# Surrogate-model predictions for known or invented materials (not calculations)

With ML-r2SCAN meta-GGA, we obtain for a (02-21)-oriented rhombohedral Hf₂Mo₃Ta surface in R-3m a vacuum work function of 3.84 eV. With ML-r2SCAN meta-GGA, we obtain for rhombohedral HOSc in R-3m a hole effective mass m_p* of 0.65 m_0.